1. Ti₂LiNa₃O₆ (C2/m, No. 12): ML-r2SCAN energy of the next conduction band above the lowest one 0.1 eV
2. Sr₁₀RaSi₆Ge (P1, No. 1): ML-r2SCAN energy of the next conduction band above the lowest one 0.2 eV
3. Na2Ca4(O2)5 (P21/c): ML-r2SCAN energy of the next conduction band above the lowest one 0.0 eV
4. yttrium oxytelluride (I4/mmm, No. 139): ML-r2SCAN energy of the next conduction band above the lowest one 1.2 eV
5. Pb₁₇H₂₀Br₂O (P2₁, No. 4): ML-r2SCAN+rVV10 energy of the next conduction band above the lowest one 0.1 eV
6. HfLu₂O₅ (Cmcm, No. 63): ML-r2SCAN energy of the next conduction band above the lowest one 0.8 eV
7. Rb₂Sb₄O₁₁ (C2/m, No. 12): ML-r2SCAN energy of the next conduction band above the lowest one 2.1 eV
8. ZrBa₄P₄ (P4₂/nmc, No. 137): ML-r2SCAN+rVV10 energy of the next conduction band above the lowest one 0.1 eV
9. VNbO₄F₂ (P2₁, No. 4): ML-r2SCAN+rVV10 energy of the next conduction band above the lowest one 0.0 eV
10. scandium(III) sulfide (R-3c, No. 167): ML-r2SCAN+rVV10 energy of the next conduction band above the lowest one 0.0 eV
11. VNaS₄ (C2/c, No. 15): ML-r2SCAN+rVV10 energy of the next conduction band above the lowest one 0.1 eV
12. C8H9HgO2 (Pnma): ML-r2SCAN+rVV10 energy of the next conduction band above the lowest one 0.0 eV
13. BiMg₂Na₂As (P4mm, No. 99): ML-r2SCAN+rVV10 energy of the next conduction band above the lowest one 0.6 eV
14. KNaBa₂B₂O₆ (C2/m, No. 12): ML-r2SCAN energy of the next conduction band above the lowest one 1.0 eV
15. CuLaSrSe₃ (Pnma, No. 62): ML-r2SCAN+rVV10 energy of the next conduction band above the lowest one 0.1 eV
16. Pb₃Ra₂O₈ (C2/m, No. 12): ML-r2SCAN energy of the next conduction band above the lowest one 2.5 eV